ML-r2SCAN gives ordered Cu₂Ga₀.₅Al₂.₅ in C2/m a lowest plasmon frequency of 16.0 eV.

ML-r2SCAN gives Cu₅Sn intermetallic in Cmmm a R(650 nm) of 77.7 %.

ML-r2SCAN gives the ruthenium aluminum silicide Ru₅AlSi₄ in P4/mmm a real part of the dielectric constant at a wavelength of 633 nm of 7.2.

ML-r2SCAN gives the lutetium silicide Lu₂Si in Pnma a stiffness coefficient c11 of 129 GPa.

ML-r2SCAN gives Y₂Ag₆In intermetallic in C2/m a product of bulk resistivity and mean free path (ρ0λ) along the optimal axis of 15.6 ×10⁻¹⁶ Ω m².

ML-r²SCAN+rVV10 with HSE06 band edges gives a Te-on-Cd antisite defect in cesium cadmium telluride Cs₂Cd₃Te₄ in Ibam (under the most favorable growth conditions for the defect) (remark: further charges may be stable) a ΔEf(q = +2) with the Fermi energy at the VBM of 0.48 eV.

ML-r2SCAN gives BaCaNi₃ intermetallic in Cmcm a Debye characteristic temperature of 229 K.

ML-HSE06 gives the sodium barium samarium hydride NaBaSmH₆ in P6̄ (remark: 4f levels left out) an estimated SOC-corrected band gap of 3.74 eV.

ML-r²SCAN+rVV10 predicts that ZnSn2Sb2 in C2 has a formation enthalpy with spin-orbit coupling of -0.01 eV/atom.

ML-r2SCAN predicts that Y₄Mg₃Ir intermetallic in Pm has a stiffness coefficient c66 of 30.4 GPa.

ML-r2SCAN gives Ti4MoS3 in R-3m a cohesive energy of 5.33 eV/atom.

ML-r2SCAN predicts that Zr2RhGe2 in P4/mbm has a product of bulk resistivity and mean free path (ρ0λ) along the optimal axis of 19.9 ×10⁻¹⁶ Ω m².